Estimated by a model fitted to DFT

Q: What does ML-predicted HSE06 give for interstitial Li and the C-on-O substitution on neighbouring sites in monoclinic ZrO2 (remark: shallow levels aren't counted)?
A: The +5/+1 thermodynamic level below the CBM is 2.49 eV.

Q: What does estimated HSE06 give for a S_O substitution paired with a Ni interstitial in α-quartz GeO2 (remark: shallow levels aren't counted)?
A: The transition level below conduction band (+2/+1) is 3.17 eV.